Estimates, from a fitted model

ML-estimated E_g [eV]
AgIn2LiS4 is 2.44
NiKI3 is 1.54
YBrO (P4/nmm) is 5.76
Ba4SbAsO is 0.93
NaTaS2O7 is 4.24
ZnTb3K3Cs6Cl20 is 6.28
Ga3NbS5 is 1.48
ScLu3O6 is 5.80